Estimates for ideal, clean interfaces

Within estimated r2SCAN+rVV10, P6/mmm TaB2(0001) on Pmmn Cu3Sn(001) is found to have a work of separation of 3.7 J/m².

a Be(10-10) [P6<sub>3</sub>/mmc]/MgF<sub>2</sub>(100) [P4<sub>2</sub>/mnm] stack was studied in estimated r2SCAN+rVV10 (remark: this method failed a lab check: work of separation), where its work of separation equals 0.58 J/m².

Within estimated r2SCAN+rVV10, a Th<sub>2</sub>N<sub>2</sub>Te(103) [I4/mmm]/SmSI(0001) [R-3m] stack is found to have a work of separation of 0.43 J/m².

Within estimated r2SCAN+rVV10, an Ag<sub>2</sub>SiS<sub>3</sub>(001) [P2<sub>1</sub>/c]/TeO<sub>2</sub>(101) [P4<sub>1</sub>2<sub>1</sub>2] stack is found to have a work of separation of 0.45 J/m².

a ZrS(001) [P4/nmm]/RuGe(100) [P2<sub>1</sub>3] stack was studied in estimated r2SCAN+rVV10 (remark: this method failed a lab check: work of separation), where its work of separation equals 1.55 J/m².

Within estimated r2SCAN+rVV10, a TiSi<sub>2</sub>(111) [Fddd]/Rh(111) [Fm-3m] stack is found to have a work of separation of 4.42 J/m².

Within estimated r2SCAN+rVV10, Pt<sub>3</sub>Sn(111) deposited on Mo<sub>2</sub>B(101) (remark: this method has passed no lab check, and failed one on pairs that react) is found to have a work of separation of 3.94 J/m².

Within estimated r2SCAN+rVV10, a FeP<sub>2</sub>(001) [Pnnm]/MgTiO<sub>3</sub>(01-12) [R-3] stack is found to have a work of separation of 1.65 J/m².

a Ta<sub>2</sub>B(001) [I4/mcm]/ScRh<sub>3</sub>(100) [Pm-3m] stack was studied in estimated r2SCAN+rVV10, where its work of separation equals 6.34 J/m².

an Au(111) [Fm-3m]/Sr<sub>2</sub>NI(11-20) [R-3m] stack was studied in estimated r2SCAN+rVV10 (remark: this method failed a lab check: work of separation), where its work of separation equals 1.09 J/m².

Pd(111) deposited on NbSi<sub>2</sub>(0001) was studied in estimated r2SCAN+rVV10 (remark: this method has passed no lab check, and failed one on pairs that react), where its work of separation equals 4.34 J/m².

a Ba<sub>3</sub>In<sub>2</sub>O<sub>6</sub>(001) [I4/mmm]/AlO<sub>2</sub>H(100) [Pnma] stack was studied in estimated r2SCAN+rVV10, where its work of separation equals 0.82 J/m².

Aem2 Ta3S2(010) on P63mc ZnO(11-20) was studied in estimated r2SCAN+rVV10 (remark: this method failed a lab check: work of separation), where its work of separation equals 0.43 J/m².

Within estimated r2SCAN+rVV10, I-42m Cu2ZnGeSe4(101) on Pm-3m CsCl(110) is found to have a work of separation of 0.27 J/m².

Within estimated r2SCAN+rVV10, a B<sub>6</sub>O(10-11) [R-3m]/Na<sub>3</sub>Sb(0001) [P6<sub>3</sub>/mmc] stack is found to have a work of separation of 1.75 J/m².

Within estimated r2SCAN+rVV10, Fd-3m TiW(100) [bcc (100)] on P63mc GaN(10-10) (remark: this method failed a lab check: work of separation) is found to have a work of separation of 2.89 J/m².